Surrogate-model predictions

compound; functional; ideal work of separation [J m⁻²]
hexagonal NbSi₂(10-10)/CsCl-type NdCd(110); estimated r2SCAN+rVV10; 2.7
cubic TaC(100)/cubic LaSe(100); estimated r2SCAN+rVV10; 1.5